# Predictions of a model fitted to DFT for real and hypothetical materials (not calculations)

Task: estimate the ML-DFT (r2SCAN) result for the (001) face of tetragonal TaMnAl6 in #123.
Answer: surface energy γ 1.7 J/m^2

Q: What does ML-r2SCAN+D3 give for As0.22Sb0.13Te0.14Se0.51 glass (remark: a learned potential made the glass)?
A: The form. energy is 0.0 eV atom⁻¹.

Task: estimate the ML-r2SCAN+rVV10 result for bilayer (ClO)2SO4 (remark: this method failed a lab check).
Answer: work of adhesion 0.17 J/m^2

Q: What does ML-RPBE give for the (011) face of orthorhombic YMg3In2 in #71?
A: The adsorption energy of atomic chlorine at the GGA-RPBE level is -2.2 eV.

Q: What does ML-DFT (r2SCAN) give for ZnSbAsO6 in P-31c?
A: The ε∞ is 4.0.

Task: estimate the ML-DFT (r2SCAN) result for monoclinic ordered PdIn0.5Al0.5 in #4.
Answer: shear modulus μ 51 GPa

Q: What does ML-DFT (r2SCAN) give for the (010) face of orthorhombic ScCrSbO6 in #65?
A: The valence band maximum below the vacuum level is 6.8 eV.

Q: What does ML-DFT (r2SCAN) give for zinc selenide (001) covered by MgRh?
A: The interfacial energy per unit area (γ_int) is 0.1 J/m^2.

Task: estimate the ML-r2SCAN+rVV10 result for a bismuth(0001)/orthorhombic perovskite-type calcium stannate (001) stack (remark: this method failed a lab check).
Answer: interfacial work of separation 0.5 J/m^2

Task: estimate the ML-r2SCAN+rVV10 result for the niobium nitride (100)/ML tin monosulfide contact.
Answer: work per unit area to rigidly separate the interface 1.6 J/m^2

Task: estimate the ML-DFT (r2SCAN) result for the (010) surface of SrAuLaCu2ScSn3 in Ama2.
Answer: electron work function 3.2 eV

Q: What does ML-RPBE give for the (111) face of cubic NiIr3 in #221?
A: The *OH adsorption energy ΔE from RPBE is 0.4 eV.

Q: What does ML-DFT (r2SCAN) give for hafnium oxide with an Y3Mg metal gate (remark: a learned potential made the glass)?
A: The unrelaxed Wad is 3.6 J/m^2.

Q: What does ML-r2SCAN+U give for ZnNiP2O7 in P31m (at 300 K)?
A: The κL (isotopically pure) is 4 W/(m K).

Q: What does ML-r2SCAN+rVV10 give for amorphous Sr58Hf21Lu15Ti6 oxide (remark: a learned potential made the glass)?
A: The density is 6.0 g cm⁻³.

Task: estimate the ML-r2SCAN with HSE06's shift result for amorphous Si62B25Zr13 oxynitride with 45% N (remark: a learned potential made the glass; this method failed a lab check).
Answer: predicted Tauc gap energy ET 3.9 eV

Q: What does ML-r2SCAN+rVV10 give for Fm-3m titanium nitride (100) on top of I4/mmm Ba3In2O6(001), lattice match 2 (remark: this method failed a lab check)?
A: The interfacial work of separation is 1.2 J/m^2.

Task: estimate the ML-HSE06 + SOC result for the AlGaAs (Al content 75%)–In0.1875Al0.3125Ga0.5As heterointerface on In0.9125Al0.0875As(001) (remark: this method failed a lab check).
Answer: conduction-band offset (In0.1875Al0.3125Ga0.5As minus Al0.75Ga0.25As) -0.3 eV

Q: What does ML-r2SCAN with HSE06 band edges give for lanthanum replacing barium in cubic barium fluoride in #225 (remark: further charges may be stable)?
A: The trap level Et − Ev (+/0) is 8.0 eV.

Task: estimate the ML-r2SCAN+rVV10 result for the (100) face of orthorhombic TlScF4 in #59.
Answer: valence band maximum below the vacuum level 6.6 eV

Task: estimate the ML-DFT (r2SCAN) result for Al on Zn's site in CaZnO2 in R-3m (remark: further charges may be stable).
Answer: trap level Et − Ev (0/-) 4.0 eV

Task: estimate the ML-r2SCAN+rVV10 result for the (010) face of monoclinic ZnIn4Te3 in #13.
Answer: electron work function 4.2 eV

Q: What does ML-DFT (r2SCAN) give for tetragonal Mg2Ag6In in #139?
A: The predicted electronic band gap is 0.0 eV.

Task: estimate the ML-hybrid DFT (HSE06) result for triclinic Sr2Zn(SeO3)3 in #2.
Answer: ε∞ 3.0

Task: estimate the ML-r2SCAN+rVV10 result for a gold(111)/anti-rutile-type dititanium nitride (111) stack (remark: this method failed a lab check).
Answer: interfacial work of separation 2.7 J/m^2

Q: What does ML-r2SCAN+U give for trigonal Ba3Cu2SnO9 in #164 (remark: without LO-TO splitting)?
A: The highest Γ-point phonon frequency is 597 cm⁻¹.

Q: What does ML-DFT (r2SCAN) give for alumina with a crystalline Nb3TiC4 metal gate (remark: a learned potential made the glass; this method failed a lab check)?
A: The effective work function of the metal on the dielectric is 4.1 eV.

Q: What does ML-DFT (r2SCAN) give for the Nb–B exchange defect in orthorhombic NbFe4B2 in #65 (charge: 0)?
A: The site-exchange energy for two neighboring atoms is 4.1 eV.

Task: estimate the ML-r2SCAN with HSE06 band edges result for titanium replacing actinium in orthorhombic CaAc4O7 in #31 (remark: further charges may be stable).
Answer: trap level Et − Ev (0/-) 4.5 eV

Q: What does ML-r2SCAN, from the Fermi surface give for Fe4Sn2Pt6W3 in P-43m?
A: The mean plasma frequency is 2.5 eV.

Q: What does ML-DFT (r2SCAN) give for hafnium oxide with a crystalline Ti3HfN4 metal gate (remark: a learned potential made the glass; this method failed a lab check)?
A: The effective work function of the metal on the dielectric is 3.6 eV.

Q: What does ML-hybrid DFT (HSE06) give for orthorhombic CsAg4Cl7 in #71?
A: The predicted electronic band gap is 0.0 eV.